# ML estimates

| Crystal | Method | Remark | Electron barrier [eV] |
|---|---|---|---|
| Ru2B3 deposited on Ge(110) | ML-r2SCAN with HSE06 band edges | this method failed a lab check | 0.47 |
| LaOs2 deposited on GaN(000-1) | ML-r2SCAN with HSE06 band edges | this method failed a lab check | 1.44 |
| NiSi deposited on H-terminated diamond(110) | ML-r2SCAN with HSE06 band edges | this method failed a lab check | 4.91 |
| LaIr5 on InGaP2(110) | ML-r2SCAN with HSE06 band edges | this method failed a lab check | 0.75 |